* BeF2(10-11)/InP(110), coincidence cell 2: ML-r2SCAN+rVV10 (remark: this method failed a lab check) ideal work of separation 0.53 J/m^2
* tetragonal ZrO2(100)/Sr2ZrO4(001) [I4/mmm]: ML-r2SCAN+rVV10 (remark: this method failed a lab check) ideal work of separation 1.99 J/m^2
* Al(100)/HfPdSn(110): ML-r2SCAN+rVV10 (remark: this method failed a lab check) ideal work of separation 2.60 J/m^2
* Cmcm Ta3N5(110) on F-43m InP(110): ML-r2SCAN+rVV10 (remark: this method failed a lab check) ideal work of separation 0.88 J/m^2
* Pm-3m RbCaF3(100) on P-3m1 La2O3(0001): ML-r2SCAN+rVV10 (remark: this method failed a lab check) ideal work of separation 0.79 J/m^2
* Cm ScAl3N4(010) [wurtzite (11-20)] on R-3m SrNiF6(11-20): ML-r2SCAN+rVV10 (remark: this method failed a lab check) ideal work of separation 2.04 J/m^2
* Ba2ZnBi2(010)/InSe(0001) [P6_3/mmc]: ML-r2SCAN+rVV10 (remark: this method failed a lab check) ideal work of separation 0.38 J/m^2
* CaF2(111)/Se(10-10): ML-r2SCAN+rVV10 (remark: this method failed a lab check) ideal work of separation 0.23 J/m^2
* Ba2ZnBi2(110)/TiO2(110) [P4_2/mnm]: ML-r2SCAN+rVV10 (remark: this method failed a lab check) ideal work of separation 0.98 J/m^2
* SrMg2Bi2(0001)/Cu(110), coincidence cell 3: ML-r2SCAN+rVV10 (remark: this method failed a lab check) ideal work of separation 1.81 J/m^2
* HfGe2(010)/orthorhombic SrZrO3(010), coincidence cell 2: ML-r2SCAN+rVV10 (remark: this method failed a lab check) ideal work of separation 1.64 J/m^2
* V2AlC(10-10)/Ta3N5(001): ML-r2SCAN+rVV10 (remark: this method failed a lab check) ideal work of separation 2.05 J/m^2
* NaCl(110)/NaI(100): ML-r2SCAN+rVV10 (remark: this method failed a lab check) ideal work of separation 0.28 J/m^2
* Pmc21 AlGaN2(100) [wurtzite (11-20)] on P63/mmc InSe(0001): ML-r2SCAN+rVV10 (remark: this method failed a lab check) ideal work of separation 0.36 J/m^2
* HfS2(0001)/MgO(100), coincidence cell 2: ML-r2SCAN+rVV10 (remark: this method failed a lab check) ideal work of separation 0.35 J/m^2
* ZnGa2Se4(100)/SrMg(110), coincidence cell 2: ML-r2SCAN+rVV10 (remark: this method failed a lab check) ideal work of separation 1.66 J/m^2